ML-RPBE gives the InLa5 (111) surface in Cmmm, No. 65 an Ead of N using RPBE of -2.35 eV.
ML-RPBE gives the Pd7RuSi8 (10-3) surface in P-1, No. 2 an Ead of N using RPBE of -0.24 eV.
an ML model of the study of adsorption in HSE06 (starting from r²SCAN+rVV10's structures) gives a (110) slab of magnesium dititanate (MgTi2O5) in Cc, No. 9 a ΔE_ads(CO) at the HSE06 level of -0.32 eV.
ML-r²SCAN gives the GaZn23Ni34BaGe5 (010) surface in Cmmm, No. 65 a r²SCAN ΔE_ads(H) of -0.42 eV.
ML-RPBE gives the Ni4MgAs2 (221) surface in P42/mnm, No. 136 a DFT-RPBE CH3 adsorption energy of 0.74 eV.
ML-RPBE gives the CuAsS (100) surface in P213, No. 198 an Ead of H using RPBE of 0.17 eV.
ML-RPBE gives the (111) surface of TmRu2B2 in Fddd an Ead of N using RPBE of -0.81 eV.
ML-RPBE predicts that the (0001) surface of Sc4AlN5 in P3m1 has an Ead of N using RPBE of 1.23 eV.
ML-r²SCAN predicts that the Fe4ZnCa (110) surface in F-43m, No. 216 has a r²SCAN ΔE_ads(N) of -1.67 eV.
ML-RPBE predicts that the (001) surface of LaNbSn2 in Pmmm has an Ead of H using RPBE of -0.04 eV.
ML-r²SCAN gives the Al3Rh4Ta (01-12) surface in R-3m, No. 166 a r²SCAN ΔE_ads(H) of -0.73 eV.
ML-r²SCAN predicts that the ZnCu22Ni8Ca (111) surface in P4/mmm, No. 123 has an adsorption energy of CO calculated with the r²SCAN functional of -2.06 eV.
ML-RPBE predicts that the (301) surface of Sr3NiO4 in Pmmm has an Ead of H using RPBE of -0.77 eV.
ML-r²SCAN predicts that the In41CuNi18Sr (010) surface in P1, No. 1 has a r²SCAN ΔE_ads(H) of -0.38 eV.
ML-RPBE predicts that a (10-11) slab of zinc monoantimonide (ZnSb) in P63/mmc, No. 194 has an Ead of O using RPBE of 0.89 eV.
an ML model of the study of adsorption in HSE06 (starting from r²SCAN's structures) gives the TiLuN2 (001) surface in P4/nmm, No. 129 a S adsorption energy (HSE06) of -1.41 eV.
an ML model of the study of adsorption in HSE06+D4 (starting from r²SCAN's structures) predicts that the (01-12) surface of Ag3Mn3VSe8 in R-3m has a HSE06-D4 Ead of H of -0.06 eV.
ML-RPBE gives the In3O4 (10-1) surface in P-1, No. 2 an Ead of H using RPBE of -0.20 eV.
an ML model of the study of adsorption in HSE06+D4 (starting from r²SCAN+rVV10's structures) predicts that the (110) surface of Pb3PdTe4 in P4/mmm has a HSE06-D4 Ead of S of 0.28 eV.
ML-RPBE predicts that the In24PBi22Te (100) surface in P-4m2, No. 115 has an Ead of H using RPBE of 0.13 eV.
ML-r²SCAN gives the (103) surface of Fe6CoGe in P4/mmm an adsorption energy of COOH calculated with the r²SCAN functional of -1.61 eV.
ML-RPBE predicts that the TiHgCu2Te4 (101) surface in P-42m, No. 111 has an Ead of H using RPBE of 0.54 eV.
an ML model of the study of adsorption in HSE06 (starting from r²SCAN's structures) predicts that the Ho3Ba6CsTe7Se4 (101) surface in Pnma, No. 62 has a C adsorption energy (HSE06) of 4.44 eV.
ML-RPBE gives the (10-2) surface of Ta6SiC3 in P21/m an Ead of N using RPBE of -2.14 eV.
ML-RPBE gives the Y5BS4 (111) surface in C2/m, No. 12 a DFT-RPBE OH adsorption energy of -1.71 eV.
ML-RPBE predicts that the Ta3Si (112) surface in I-4, No. 82 has an Ead of N using RPBE of -2.26 eV.
ML-RPBE predicts that the Fe3Ba4O10 (010) surface in Pmn21, No. 31 has an Ead of H using RPBE of -1.53 eV.
ML-RPBE gives the ScPd4Si3 (10-10) surface in R3, No. 146 a DFT-RPBE CO adsorption energy of -0.80 eV.
ML-r²SCAN gives the PbGe3O8 (10-13) surface in P-3m1, No. 164 a r²SCAN ΔE_ads(H) of -1.86 eV.
an ML model of the study of adsorption in HSE06+D4 (starting from r²SCAN's structures) gives the NbFeC2 (10-14) surface in R-3m, No. 166 a HSE06-D4 Ead of O of 0.11 eV.
ML-r²SCAN gives the SnPtNiLi2 (0001) surface in R3m, No. 160 a r²SCAN ΔE_ads(F) of -1.96 eV.
ML-r²SCAN gives the ScHf3N4 (01-15) surface in R-3m, No. 166 an adsorption energy of H2O calculated with the r²SCAN functional of -1.19 eV.